# Neural-network predictions for real and hypothetical materials (not simulated directly)

ML-r2SCAN+U shifted to the HSE06 gap gives VCsF6 [Immm] a refractive index at 589 nm (along c) of 1.61.

ML-r2SCAN shifted to the HSE06 gap predicts that Tl2Ra3O6 [Pbam] has a refractive index at 589 nm (along c) of 2.41.